Properties predicted by machine learning for real and hypothetical materials (not simulated directly).

ML-DFT-r2SCAN gives TaIrSn (space group F-43m) a maximum thickness-shear electromechanical coupling coefficient k² of 2.8 %.

ML-r2SCAN+U and HSE06 gives MnCa2C2O7 (space group P-421m) a maximum thickness-shear electromechanical coupling coefficient k² of 1.2 %.

ML-r2SCAN+rVV10 and r2SCAN gives Ga2Te3 (space group I-42m) a maximum thickness-shear electromechanical coupling coefficient k² of 0.5 %.

ML-r2SCAN+rVV10 and r2SCAN predicts that CdAg2GeTeS3 (space group Cm) has a maximum thickness-shear electromechanical coupling coefficient k² of 3.9 %.

ML-r2SCAN+U predicts that CoAcTeO6 (space group P312) has a maximum thickness-shear electromechanical coupling coefficient k² of 2.3 %.

ML-DFT-r2SCAN predicts that ZnMgSe2 (space group P-4m2) has a maximum thickness-shear electromechanical coupling coefficient k² of 1.2 %.

ML-r2SCAN+rVV10 and r2SCAN gives ZrHfS6 (space group Pm) a maximum thickness-shear electromechanical coupling coefficient k² of 0.1 %.

ML-DFT-r2SCAN predicts that AlSc5Lu6O18 (space group Cm) has a maximum thickness-shear electromechanical coupling coefficient k² of 0.4 %.

ML-DFT-r2SCAN predicts that AlY3S6 (space group Cmc21) has a maximum thickness-shear electromechanical coupling coefficient k² of 0.2 %.

ML-DFT-r2SCAN gives CdBeSi2As4 (space group I-4) a maximum thickness-shear electromechanical coupling coefficient k² of 0.1 %.

ML-DFT-r2SCAN gives AlPrCaO4 (space group P212121) a maximum thickness-shear electromechanical coupling coefficient k² of 0.3 %.

ML-DFT-r2SCAN gives GaPt2Zr2Sb (space group I-42d) a maximum thickness-shear electromechanical coupling coefficient k² of 0.2 %.

ML-DFT-r2SCAN predicts that Re2CrMgLi2B6P12 (space group Cm) has a maximum thickness-shear electromechanical coupling coefficient k² of 1.8 %.

ML-DFT-r2SCAN predicts that CdAl4As4S (space group R3m) has a maximum thickness-shear electromechanical coupling coefficient k² of 0.1 %.

ML-DFT-r2SCAN predicts that SrTiBe3Bi2O9 (space group R3) has a maximum thickness-shear electromechanical coupling coefficient k² of 22.1 %.

ML-DFT-r2SCAN gives Zn3SeS2 (space group Cc) a maximum thickness-shear electromechanical coupling coefficient k² of 0.1 %.